Estimates for ideal, clean interfaces

1. R-3m B13C2(0001) on Fd-3m ZrW2(111): ML-estimated r²SCAN+rVV10 work of separation 6.2 J/m²
2. Fm-3m YSe(100) on Pm-3m ScAl3(111): ML-estimated r²SCAN+rVV10 work of separation 1.4 J/m²
3. HfN(100)/LaRh2(111): ML-estimated r²SCAN+rVV10 work of separation 2.37 J/m²
4. Ti6Ge5(010)/Cr3C(011): ML-estimated r²SCAN+rVV10 work of separation 4.92 J/m²
5. Zr3AlN(001)/SrTl(100): ML-estimated r²SCAN+rVV10 work of separation 2.09 J/m²
6. P4/mmm MnPd(110) on Cc Ga2Se3(010): ML-estimated r²SCAN+rVV10 (remark: this method failed a lab check: work of separation) work of separation 1.37 J/m²
7. Mg(0001)/KBr(110) (rock salt structure): ML-estimated r²SCAN+rVV10 (remark: this method failed a lab check: a work of adhesion's change between two substrates) work of separation 0.26 J/m²
8. CaBr2(010)/InGaO3(0001): ML-estimated r²SCAN+rVV10 work of separation 0.63 J/m²
9. tetragonal BaTiO3(110)/Nd2S3(101): ML-estimated r²SCAN+rVV10 work of separation 0.94 J/m²
10. Gd2BiO2(101)/TiAl(001): ML-estimated r²SCAN+rVV10 work of separation 2.79 J/m²
11. Hf5Te4(110)/LiZn(100): ML-estimated r²SCAN+rVV10 work of separation 0.97 J/m²
12. Bi(0001) on Ti-ended CaTiO3(010) (orthorhombic perovskite structure): ML-estimated r²SCAN+rVV10 (remark: this method failed a lab check: a work of adhesion's change between two substrates) work of separation 0.41 J/m²
13. Ir(111)/Ta2O5(100): ML-estimated r²SCAN+rVV10 (remark: this method failed a lab check: work of separation) work of separation 1.6 J/m²
14. MnF2(100)/CuCl(110): ML-estimated r²SCAN+rVV10 work of separation 0.28 J/m²
15. P63mc MoN(10-10) on P63/mmc Zr3Al3C5(0001): ML-estimated r²SCAN+rVV10 work of separation 2.98 J/m²
16. Cu2CdSnTe4(001)/Mg3Sb2(10-11): ML-estimated r²SCAN+rVV10 work of separation 0.58 J/m²